Estimated by a model fitted to DFT

{"formula": "Si (silicon)", "case": "Cl(i)–F(Si) center", "xc": "ML-estimated DFT-HSE06", "remark": "shallow levels aren't counted", "(0/+1) thermodynamic transition level above the valence band edge [eV]": 0.38}
{"formula": "corundum (alumina)", "case": "Cr(i)–S(O) center", "xc": "ML-DFT-HSE06", "remark": "shallow levels aren't counted", "(-1/0) thermodynamic transition level above the valence band edge [eV]": 7.39}
{"formula": "HfZrO4", "sg": "Pc", "case": "Sc on Hf's site next to Y on Hf's site, an ordered alloy", "xc": "surrogate DFT-HSE06", "remark": "shallow levels aren't counted", "(+1/+2) thermodynamic transition level above the valence band edge [eV]": 0.42}
{"formula": "cubic Sc2O3", "sg": "Ia-3", "case": "B on Sc's site next to N on O's site", "xc": "ML-predicted DFT-HSE06", "remark": "shallow levels aren't counted", "(-3/-1) thermodynamic transition level above the valence band edge [eV]": 5.55}
{"formula": "zinc blende ZnS", "case": "Cl(i)–O(S) center", "xc": "ML-estimated DFT-HSE06", "remark": "shallow levels aren't counted", "(-1/0) thermodynamic transition level above the valence band edge [eV]": 1.25}
{"formula": "HfO2 (hafnium oxide)", "sg": "Pca2_1, #29", "case": "Mg(Hf)–As(O) center", "xc": "estimated DFT-HSE06", "remark": "shallow levels aren't counted", "(-2/-1) thermodynamic transition level above the valence band edge [eV]": 3.15}
{"formula": "anatase TiO2", "sg": "I41/amd", "case": "W on Ti's site next to interstitial Li", "xc": "surrogate DFT-HSE06", "remark": "shallow levels aren't counted", "(+1/+2) thermodynamic transition level above the valence band edge [eV]": 3.45}
{"formula": "h-boron nitride", "sg": "P6_3/mmc, #194", "case": "Cu(i)–Hf(B) center", "xc": "surrogate DFT-HSE06", "remark": "shallow levels aren't counted", "(-2/-1) thermodynamic transition level above the valence band edge [eV]": 5.44}
{"formula": "beta-silicon nitride", "sg": "P6_3/m, #176", "case": "C(Si)–C(N) center", "xc": "estimated DFT-HSE06", "remark": "shallow levels aren't counted", "(+2/+3) thermodynamic transition level above the valence band edge [eV]": 0.05}
{"formula": "A-lanthanum oxide", "case": "Y(La)–Be(La) center", "xc": "ML-DFT-HSE06", "remark": "shallow levels aren't counted", "(-3/-1) thermodynamic transition level above the valence band edge [eV]": 5.05}
{"formula": "4H-SiC", "sg": "P63mc", "case": "F on C's site next to O on C's site", "xc": "ML-estimated DFT-HSE06", "remark": "shallow levels aren't counted", "(-1/0) thermodynamic transition level above the valence band edge [eV]": 2.87}
{"formula": "wurtzite beryllium oxide", "sg": "P6_3mc, #186", "case": "Na(Be)–F(O) center", "xc": "estimated DFT-HSE06", "remark": "shallow levels aren't counted", "(0/+1) thermodynamic transition level above the valence band edge [eV]": 0.46}